Neural-network predictions for real and hypothetical materials (not simulated directly)

Crystal; Space group; Case; Functional; Remark; Transition level above valence band (+1/0) [eV]
monoclinic ZnCd2Se3; Cc; Se vacancy defect; ML-HSE06; further charges may be stable; 1.10